Estimated by a model fitted to DFT

P63/mmc Re(10-10) on a P3121 BeF2(10-11) substrate
functional: ML-estimated r2SCAN+rVV10
remark: this method failed a lab check: work of separation
ideal work of separation: 0.74 J m-2

Pnnm PtGe2(110) on a Pm-3m YPd3(100) substrate
functional: ML-estimated r2SCAN+rVV10
ideal work of separation: 3.2 J m-2

I4/mcm Mo5Ge3(110) on R-3c Al2O3(01-12)
functional: ML-estimated r2SCAN+rVV10
remark: this method failed a lab check: work of separation
ideal work of separation: 1.32 J m-2

Ag(001) on top of Sr-terminated SrZrO3(101)
functional: ML-estimated r2SCAN+rVV10
remark: this method failed a lab check: a work of adhesion's change between two substrates
ideal work of separation: 0.74 J m-2